# Properties predicted by machine learning for materials that may not exist

We ran an ML model of a dielectric-dependent hybrid+SOC on KNbO3/BaZr0.25Ti0.75O3 on CaHfO3(001) (remark: this method failed a lab check) and found that its conduction band step from KNbO₃ to BaZr₀.₂₅Ti₀.₇₅O₃ is 0.44 eV.
We ran an ML model of a dielectric-dependent hybrid+SOC on the NaTaO₃/KTaO₃ interface on a (001) NaNbO₃ substrate (remark: this method failed a lab check) and found that its conduction band step from NaTaO₃ to KTaO₃ is -0.50 eV.
We ran an ML model of a dielectric-dependent hybrid+SOC on the Ba₀.₅Ca₀.₅ZrO₃/BaZrO₃ interface on a (001) KNbO₃ substrate (remark: this method failed a lab check) and found that its conduction band step from Ba₀.₅Ca₀.₅ZrO₃ to BaZrO₃ is -0.25 eV.
When the CaTiO₃/SrTi₀.₂₅Ge₀.₇₅O₃ interface on a (001) SrTiO₃ substrate is calculated with an ML model of a dielectric-dependent hybrid+SOC (remark: this method failed a lab check), the conduction band step from CaTiO₃ to SrTi₀.₂₅Ge₀.₇₅O₃ is 0.30 eV.